Estimated by a model fitted to DFT

R-3m MgB9N(10-11) on P63mc ZnO(10-10) by estimated r²SCAN+rVV10 → W_sep 2.46 J/m²
Cmcm Nb2B3(010) on Pm-3m RbAu(110) by estimated r²SCAN+rVV10 (remark: this method failed a lab check: work of separation) → W_sep 1.45 J/m²
P4/mmm FePt(001) on P63/mmc ZrNi3(10-10) by estimated r²SCAN+rVV10 → W_sep 4.66 J/m²
R-3m Bi4Se3(0001) on Fdd2 Sr3As4(010) by estimated r²SCAN+rVV10 (remark: this method failed a lab check: work of separation) → W_sep 0.58 J/m²
CuAu(101) on a MoN-terminated MoN(11−20) substrate by estimated r²SCAN+rVV10 (remark: this method has passed no lab check, and failed one on pairs that react) → W_sep 2.8 J/m²
tetragonal TiAl(001)/tetragonal WB(001) interface by estimated r²SCAN+rVV10 → W_sep 5.72 J/m²
Pm-3n Mo3Si(111) on R-3m RbErS2(0001) by estimated r²SCAN+rVV10 (remark: this method failed a lab check: work of separation) → W_sep 0.41 J/m²
Pt(111) on a WC-terminated W2C(110) substrate by estimated r²SCAN+rVV10 (remark: this method has passed no lab check, and failed one on pairs that react) → W_sep 4.62 J/m²
trigonal Ta2C(0001)/hexagonal SrAs(10-10) interface by estimated r²SCAN+rVV10 (remark: this method failed a lab check: work of separation) → W_sep 2.48 J/m²
cubic TbAs(100)/hexagonal CdS(10-10) interface by estimated r²SCAN+rVV10 (remark: this method failed a lab check: work of separation) → W_sep 0.7 J/m²
cubic ScS(100)/tetragonal Mn3Ga(001) interface by estimated r²SCAN+rVV10 → W_sep 2.15 J/m²
Cd(0001) on a LaB6(111) substrate by estimated r²SCAN+rVV10 (remark: this method has passed no lab check, and failed one on pairs that react) → W_sep 0.94 J/m²
P42/mnm Ti2N(110) on P42/mnm MgF2(100) by estimated r²SCAN+rVV10 (remark: this method failed a lab check: work of separation) → W_sep 1.14 J/m²
Fm-3m ErSb(100) on R32 Ni3Se2(11-20) by estimated r²SCAN+rVV10 → W_sep 2 J/m²
cubic La(100)/cubic LaSn3(100) interface by estimated r²SCAN+rVV10 → W_sep 2.3 J/m²
tetragonal AgGaTe2(101)/cubic BP(110) interface by estimated r²SCAN+rVV10 → W_sep 0.68 J/m²